To the reader: each result here is what a machine-learned model estimates the named functional would give, not a calculation or measurement. Some random noise has been added.

[ML-estimated r2SCAN] The bulk-to-interface segregation energy for Al at a site normally held by Si at the junction of V3Ge (relaxed from COD 1538974) and Si(001) (remark: an idealized interface) is -1.8 eV.
Using ML-estimated r2SCAN+rVV10, we find that the relaxed separation work for an interface holding 1/4 ML of H between Cu(111) and Al2O3(0001) (corundum structure) (remark: this method failed a lab check: a work of adhesion's change between two substrates) is 0.9 J/m2.
Using ML-estimated HSE06, we find that the pair binding energy for the Si_Se substitutional defect as a nearest neighbour of the Li adatom in monolayer MoSe2 (remark: all defects neutral) is 1.8 eV.
With ML-estimated HSE06, the pair binding strength (energy by which the neutral pair lies below its separate neutral constituents) for a vacant Ga site with Au on the Ga sublattice as its nearest neighbour in InGaAs2 is 0.47 eV.
Within the ML-estimated r2SCAN approximation, the segregation energy (final minus initial energy as the dopant leaves the semiconductor interior for the best interface site) for an interstitial C atom at the interface that Si(111) forms with HfIr3 (relaxed from COD 1522740) (remark: an idealized interface) takes the value -1.98 eV.
For the binding energy (cost of moving the two defects far apart, all species neutral) of the Mg-on-Al substitution and Ti at an interstitial site on neighbouring sites in LaAlO3, ML-estimated HSE06 yields about 4.89 eV.
For a system consisting of the Ni_Ga substitutional defect and Si substituting for N on neighbouring sites in GaN (P63mc), the ML-estimated HSE06 association energy (energy released on pairing, with all species neutral) is about 2.5 eV.
Note on an interface between amorphous Si0.9Ge0.1O2 and Si(001) containing the Mn_i defect (remark: an idealized interface; a learned potential made the glass): interfacial segregation energy with ML-estimated r2SCAN is about -1.39 eV.
Next is the 1NN complex of substitutional Be on the Ge site with the Co_i defect in SiGe, where ML-estimated HSE06 puts the neutral-pair binding energy (positive when the pair is more stable than its separate neutral parts) at 1.7 eV.
System: a single Al interstitial held at a monovacancy with one N substituted in its first shell in silicon; functional: ML-estimated HSE06; interstitial binding energy (relative to the existing neutral cluster and a distant neutral interstitial, positive if bound): about 5.4 eV.
The interfacial dopant segregation energy that ML-estimated r2SCAN assigns to the CaGe/Si(110) heterointerface hosting one Zn atom in an interstitial position (remark: an idealized interface) is -2.07 eV.
Checked the ML-estimated HSE06 interstitial-to-cluster binding energy for Si (Fd-3m) containing the Al_i defect attached to a vacancy decorated with two Be on adjacent substitutional sites (remark: all defects neutral) and got 4.1 eV.
In ML-estimated HSE06, the pair binding energy associated with ZnS (F-43m) with Cd occupying one Zn site sitting right next to Mn on the Zn sublattice (remark: all defects neutral) is 1.46 eV.
